Estimated by a model fitted to DFT

Calculations on the LaMg₂(110)/CuAl(112̄) interface with estimated r²SCAN+rVV10 yield an interface separation energy of 2.73 J/m^2.

With estimated r²SCAN+rVV10, we obtain for the SrPd₂(100)/Fe(110) interface an interface separation energy of 2.64 J/m^2.

With estimated r²SCAN+rVV10, we obtain for the InGaAs₂(112) [zincblende (110)]/Cu₂CdSnS₄(001) interface an interface separation energy of 0.42 J/m^2.

With estimated r²SCAN+rVV10, we obtain for the IrGe₄(0001)/ZnO(0001)B interface (remark: this method failed a lab check: work of separation) an interface separation energy of 2.04 J/m^2.

Calculations on the Ti₂AlN(0001)/HfIr₃(100) interface with estimated r²SCAN+rVV10 yield an interface separation energy of 6.57 J/m^2.

Calculations on R-3m NaN3(01-12) on Cmc21 SrBi2Ta2O9(100) with estimated r²SCAN+rVV10 yield an interface separation energy of 0.66 J/m^2.

With estimated r²SCAN+rVV10, we obtain for the bcc W(100)/CaMg₂Sb₂(0001) interface (remark: this method failed a lab check: work of separation) an interface separation energy of 2.43 J/m^2.

With estimated r²SCAN+rVV10, we obtain for the Cu₃Ge(100)/CuInSe₂(101) interface (remark: this method failed a lab check: work of separation) an interface separation energy of 1.14 J/m^2.